Rough figures, taken from calculations and perturbed at random

When substitutional Lu on the Hf sublattice paired with a Mg atom occupying a Hf site in monoclinic HfO2 (P21/c) is calculated with approximate HSE06 (remark: the host may rearrange around Lu_Hf–Mg_Hf(0); the host may rearrange around Lu_Hf–Mg_Hf(-1)), the 0/-1 charge-state transition energy above the VBM is 1.16 eV.